Estimates, from a fitted model

# ML-estimated total thermal conductivity [W/(m K)]; ML-estimated bulk modulus K [GPa]; ML-estimated heat of formation [eV/atom]; ML-estimated fusion temperature [kelvins]
Bi2Na4S5, 0.8, 32.9, -0.9, 1038
AgKS4, 0.9, 20.4, -0.46, 687
AgGa2LiO4, 4.5, 126, -1.9, 1516
NdCH3ClO7, 1.3, 46.7, -1.5, 717
HfSbOs, 10, 177, -0.54, 2207
ordered In0.75Ga1.25O3, 11, 189, -2.1, 2018
Lu7LiS11, 2.1, 74, -2.2, 1924
Nb0.67P0.33S2, 3.7, 35.3, -0.9, 1299